Estimates from a network trained on simulations for real and hypothetical materials:

ML-r2SCAN run on YbOF [F-43m], temp. 300 K finished: heat capacity weighted anharmonic linewidth percent of frequency = 1.85
ML-r²SCAN+rVV10 run on GaAlSb2 [Pbam], temp. 300 K finished: heat capacity weighted anharmonic linewidth percent of frequency = 0.56
ML-r²SCAN+U run on Na2MgV4Zn2O12 [P2_1/c], temp. 300 K finished: heat capacity weighted anharmonic linewidth percent of frequency = 3.29
ML-r2SCAN run on YPO4 (yttrium orthophosphate) [I4_1/amd], temp. 300 K finished: heat capacity weighted anharmonic linewidth percent of frequency = 0.98
ML-r²SCAN+rVV10 run on AgBe2GaTe4 [I-42m], temp. 300 K finished: heat capacity weighted anharmonic linewidth percent of frequency = 0.89
ML-r2SCAN run on Ni2TiSnN4 [Pmn2_1], temp. 300 K finished: heat capacity weighted anharmonic linewidth percent of frequency = 0.92
ML-r²SCAN+U+rVV10 run on PPuO4 monazite, temp. 300 K finished: heat capacity weighted anharmonic linewidth percent of frequency = 1.88
ML-r2SCAN run on BaBeH2F2 [P4/mmm], temp. 300 K finished: heat capacity weighted anharmonic linewidth percent of frequency = 3.63
ML-r²SCAN+U run on BaSc2Cr2O7 [I4/mmm], temp. 300 K finished: heat capacity weighted anharmonic linewidth percent of frequency = 1.82
ML-r2SCAN run on BaMgN2 [C2/m], temp. 300 K finished: heat capacity weighted anharmonic linewidth percent of frequency = 2.71
ML-r2SCAN run on Cu2GaAlSe2S2 [C2], temp. 300 K finished: heat capacity weighted anharmonic linewidth percent of frequency = 2.56
ML-r²SCAN+U run on CsVF3 [P63mc], at 300 K finished: heat capacity weighted anharmonic linewidth percent of frequency = 3.71
ML-r2SCAN run on Na4GeSe4 [P-1], temp. 300 K finished: heat capacity weighted anharmonic linewidth percent of frequency = 5.07
ML-r2SCAN run on Sr3Y4TcBiRu5O23 [P-1], at 300 K finished: heat capacity weighted anharmonic linewidth percent of frequency = 2.74
ML-r²SCAN+U run on ZnCoSiO4 [P4_122], temp. 300 K finished: heat capacity weighted anharmonic linewidth percent of frequency = 1.36
ML-r²SCAN+rVV10 run on PtGa2S4 [I-42m], at 300 K finished: heat capacity weighted anharmonic linewidth percent of frequency = 0.68
ML-r2SCAN run on Y2P4O13 [C2221], at 300 K finished: heat capacity weighted anharmonic linewidth percent of frequency = 3.46
ML-r2SCAN run on PbCdO3·H2O [Amm2], temp. 300 K finished: heat capacity weighted anharmonic linewidth percent of frequency = 3.55
ML-r2SCAN run on CsHfIO6 [P4_332], temp. 300 K finished: heat capacity weighted anharmonic linewidth percent of frequency = 2.09
ML-r2SCAN run on MoRuSn [F-43m], temp. 300 K finished: heat capacity weighted anharmonic linewidth percent of frequency = 0.58
ML-r²SCAN+U run on AgMgFeF6 [C2], temp. 300 K finished: heat capacity weighted anharmonic linewidth percent of frequency = 5.43
ML-r2SCAN run on C26H30N4O9 [C2], temp. 300 K finished: heat capacity weighted anharmonic linewidth percent of frequency = 5.31
ML-r2SCAN run on ZnP [Pbca], temp. 300 K finished: heat capacity weighted anharmonic linewidth percent of frequency = 2.63
ML-r²SCAN+rVV10 run on In4Te3Se3 [R3m], temp. 300 K finished: heat capacity weighted anharmonic linewidth percent of frequency = 2.51